Surrogate-model predictions

Compound	Symmetry	System	Method	Remark	Result
Cu2O	Pn-3m	As on Cu's site next to Cd on Cu's site	surrogate hybrid DFT (HSE06)	shallow levels aren't counted	(+2/+1) level relative to the valence band maximum 0.46 eV
tetragonal strontium titanate	-	lanthanum–calcium complex ($\mathrm{La_{Ti}}$–$\mathrm{Ca_{Ti}}$)	ML-estimated hybrid DFT (HSE06)	shallow levels aren't counted	(−1/−3) level relative to the valence band maximum 0.95 eV
HZO	Pc	hydrogen–sodium complex ($\mathrm{H_{i}}$–$\mathrm{Na_{Hf}}$), an ordered alloy	ML-estimated hybrid DFT (HSE06)	-	association energy for $\mathrm{Na_{Hf}}^{-3}$ + $\mathrm{H_{i}}^{-1}$ -> ($\mathrm{Na_{Hf}}$-$\mathrm{H_{i}}$)$^{-4}$ (> 0 is attractive) 0.11 eV
A-lanthanum oxide	-	titanium–titanium complex ($\mathrm{Ti_{La}}$–$\mathrm{Ti_{La}}$)	ML-predicted hybrid DFT (HSE06)	-	association energy for E$_F$ at midgap (> 0 is attractive) 0.3 eV
zinc-blende CdTe	F-43m	P on Te's site next to interstitial Na	estimated hybrid DFT (HSE06)	-	association energy for neutral pair from neutral constituents (> 0 is attractive) 1.98 eV
GaN	P63mc	Zr migration by the interstitial mechanism, wurtzite, charge +4	ML-hybrid DFT (HSE06)	-	migration barrier 1.82 eV
cubic yttrium oxide	-	phosphorus–magnesium complex ($\mathrm{P_{Y}}$–$\mathrm{Mg_{Y}}$)	ML-predicted hybrid DFT (HSE06)	shallow levels aren't counted	(+1/−1) level relative to the valence band maximum 4 eV
CuAu-type GaInAs$_2$	-	vacancy–magnesium complex ($\mathrm{Vac_{Ga}}$–$\mathrm{Mg_{Ga}}$), an ordered alloy	surrogate hybrid DFT (HSE06)	-	association energy for neutral pair from neutral constituents (> 0 is attractive) 0.32 eV
aluminum nitride	-	phosphorus–oxygen complex ($\mathrm{P_{Al}}$–$\mathrm{O_{N}}$)	ML-estimated hybrid DFT (HSE06)	-	association energy for $\mathrm{O_{N}}^{+1}$ + $\mathrm{P_{Al}}^{+2}$ -> ($\mathrm{O_{N}}$-$\mathrm{P_{Al}}$)$^{+3}$ (> 0 is attractive) -1.74 eV
m-hafnium oxide	-	manganese–manganese complex ($\mathrm{Mn_{i}}$–$\mathrm{Mn_{Hf}}$)	ML-hybrid DFT (HSE06)	-	association energy for $\mathrm{Mn_{Hf}}^{0}$ + $\mathrm{Mn_{i}}^{+3}$ -> ($\mathrm{Mn_{Hf}}$-$\mathrm{Mn_{i}}$)$^{+3}$ (> 0 is attractive) 1.38 eV
sapphire (alumina)	-	lithium–germanium complex ($\mathrm{Li_{Al}}$–$\mathrm{Ge_{Al}}$)	surrogate hybrid DFT (HSE06)	-	association energy for $\mathrm{Ge_{Al}}^{+1}$ + $\mathrm{Li_{Al}}^{+1}$ -> ($\mathrm{Ge_{Al}}$-$\mathrm{Li_{Al}}$)$^{+2}$ (> 0 is attractive) 0.03 eV
C	Fd-3m	interstitial Li next to interstitial Mn	ML-hybrid DFT (HSE06)	-	association energy for $\mathrm{Li_{i}}^{+1}$ + $\mathrm{Mn_{i}}^{+2}$ -> ($\mathrm{Li_{i}}$-$\mathrm{Mn_{i}}$)$^{+3}$ (> 0 is attractive) -1 eV
zinc-blende GaAs	F-43m	Cl on As's site next to Y on Ga's site	estimated hybrid DFT (HSE06)	-	association energy for $\mathrm{Cl_{As}}^{0}$ + $\mathrm{Y_{Ga}}^{0}$ -> ($\mathrm{Cl_{As}}$-$\mathrm{Y_{Ga}}$)$^{0}$ (> 0 is attractive) 0.62 eV
4H-SiC	P63mc	La on C's site next to O on C's site	ML-predicted hybrid DFT (HSE06)	shallow levels aren't counted	(+3/+2) level relative to the valence band maximum 0.72 eV
zinc oxide	-	nitrogen–calcium complex ($\mathrm{N_{O}}$–$\mathrm{Ca_{Zn}}$)	ML-hybrid DFT (HSE06)	-	association energy for $\mathrm{Ca_{Zn}}^{0}$ + $\mathrm{N_{O}}^{+3}$ -> ($\mathrm{Ca_{Zn}}$-$\mathrm{N_{O}}$)$^{+3}$ (> 0 is attractive) 0.16 eV
ZnS	F-43m	Ge migration by the interstitial mechanism, zinc-blende, charge +2	estimated DFT (r2SCAN)	-	migration barrier 0.89 eV
rhombohedral LaAlO3	R-3c	Ca on La's site next to Li on Al's site	ML-predicted hybrid DFT (HSE06)	-	association energy for $\mathrm{Ca_{La}}^{-1}$ + $\mathrm{Li_{Al}}^{-2}$ -> ($\mathrm{Ca_{La}}$-$\mathrm{Li_{Al}}$)$^{-3}$ (> 0 is attractive) -0.27 eV
tetragonal zirconia	P4$_2$/nmc	barium diffusing interstitially, q = +2	ML-predicted DFT (r2SCAN)	-	migration barrier 1.99 eV
boron nitride	F$\bar{4}$3m	iron–fluorine complex ($\mathrm{Fe_{i}}$–$\mathrm{F_{i}}$)	ML-hybrid DFT (HSE06)	-	association energy for $\mathrm{F_{i}}^{-1}$ + $\mathrm{Fe_{i}}^{+1}$ -> ($\mathrm{F_{i}}$-$\mathrm{Fe_{i}}$)$^{0}$ (> 0 is attractive) 1.54 eV
indium phosphide	-	potassium diffusing interstitially, q = +1	estimated DFT (r2SCAN)	-	migration barrier 1.19 eV
aluminum arsenide	-	calcium diffusing interstitially, q = +2	surrogate DFT (r2SCAN)	-	migration barrier 1.49 eV
disilicon dinitride oxide	Cmc2$_1$	phosphorus–niobium complex ($\mathrm{P_{N}}$–$\mathrm{Nb_{Si}}$)	ML-hybrid DFT (HSE06)	shallow levels aren't counted	(+3/+2) level relative to the valence band maximum 0.09 eV
silicon	-	manganese–zinc complex ($\mathrm{Mn_{i}}$–$\mathrm{Zn_{Si}}$)	ML-estimated hybrid DFT (HSE06)	-	association energy for $\mathrm{Zn_{Si}}^{-2}$ + $\mathrm{Mn_{i}}^{+1}$ -> ($\mathrm{Zn_{Si}}$-$\mathrm{Mn_{i}}$)$^{-1}$ (> 0 is attractive) 1.5 eV
rutile titanium dioxide	P4$_2$/mnm	vacancy–sulfur complex ($\mathrm{Vac_{Ti}}$–$\mathrm{S_{O}}$)	estimated hybrid DFT (HSE06)	shallow levels aren't counted	(0/−2) level relative to the valence band maximum 1.85 eV
InGaZnO4	P2/m	Ge on In's site next to a vacancy of O, an ordered alloy	ML-estimated hybrid DFT (HSE06)	-	association energy for $\mathrm{Ge_{In}}^{+1}$ + $\mathrm{Vac_{O}}^{+2}$ -> ($\mathrm{Ge_{In}}$-$\mathrm{Vac_{O}}$)$^{+3}$ (> 0 is attractive) -0.43 eV
α-quartz silica	-	nitrogen–sulfur complex ($\mathrm{N_{i}}$–$\mathrm{S_{O}}$)	ML-predicted hybrid DFT (HSE06)	-	association energy for neutral pair from neutral constituents (> 0 is attractive) 0.66 eV
germanium	-	vacancy–bismuth complex ($\mathrm{Vac_{Ge}}$–$\mathrm{Bi_{Ge}}$)	surrogate hybrid DFT (HSE06)	-	association energy for $\mathrm{Bi_{Ge}}^{+1}$ + $\mathrm{Vac_{Ge}}^{-1}$ -> ($\mathrm{Bi_{Ge}}$-$\mathrm{Vac_{Ge}}$)$^{0}$ (> 0 is attractive) 1.33 eV
bulk 2H-molybdenum disulfide	P6$_3$/mmc	antimony diffusing interstitially, q = +3	surrogate DFT (r2SCAN)	-	migration barrier 1.52 eV
beta-Ga2O3	C2/m	Li on Ga's site next to Mo on Ga's site	surrogate hybrid DFT (HSE06)	-	association energy for Fermi level at the host's own trapped hole's level (> 0 is attractive) -0.25 eV
molybdenum	-	$\mathrm{Vac_{Mo}}$-mediated $\mathrm{Y_{Mo}}$ diffusion	ML-estimated DFT (r2SCAN)	-	migration barrier 1.66 eV
hafnium silicate	I4$_1$/amd	zinc–lanthanum complex ($\mathrm{Zn_{Si}}$–$\mathrm{La_{Hf}}$)	estimated hybrid DFT (HSE06)	shallow levels aren't counted	(−2/−3) level relative to the valence band maximum 2.24 eV